# Machine-learning estimates for materials that may not exist (not simulated directly)

According to ML-r2SCAN+rVV10, a-LaSeS (atomic ratio La:Se:S = 9:83:8) (remark: a learned potential made the glass) has an E of 15.1 GPa.
At the ML-r2SCAN+rVV10 level, a-Ta₂₄.₆Ti₂.₇In₂.₄O₇₀.₄ (remark: a learned potential made the glass) shows an E of 93 GPa.
According to ML-r2SCAN, FeNiB amorphous alloy (atomic ratio Fe:Ni:B = 55:28:17) (remark: a learned potential made the glass; the modulus is about 15% above a fully relaxed glass's) has an E of 154 GPa.
According to ML-r2SCAN+rVV10, amorphous P17Ga5Bi78 (remark: a learned potential made the glass) has an E of 29.0 GPa.